Estimates, from a fitted model

Each compound, then its ML-estimated optical dielectric constant
Cd2Si: 17.5
CsCr3S5: 7.8
KFeMo2O8: 3.72
SrTi0.81Mn0.19O3: 5.4
La2BaTa2N6: 8.6
Pb0.19Sn0.81Se: 25.2
Mg0.37Nb1.63Pb1.83O6.39: 5.7
Zr0.75Ta0.25Pt0.05Se3: 10.7
Fe3BiO6: 5.5
Mg1.96Cd0.04Si: 13.9
Pd0.58Ge0.42O2: 7.5
Mo0.9W0.1O3: 5.4
CsSe3Br13: 5.1
BaAgI3: 4.35
Pb3ZnNb2O9: 5.9
CoSnF7: 2.23
Cs3Co3Bi2F15: 2.41
BaPrZn5P5: 11.9
Eu2CCl2: 5.5
La2CCl9: 3.24
Ga4Sn3Pd2Br28: 3.78
Yb0.7Y0.3F3: 2.32
H2Ge: 4.53
Ca2Mg2Fe12Se22: 11.5
Fe7BiO12: 6.5
orthorhombic BrCl0.9I0.1 (Cmcm): 4.52
CsAlS2: 3.55
Cs3Ce3BiF18: 2.41
Cs0.97Na0.03Ta2BiO7: 4.89
Te0.04Se0.96: 9.4
Ga2PdSe4: 8.0
PdBr4: 7.0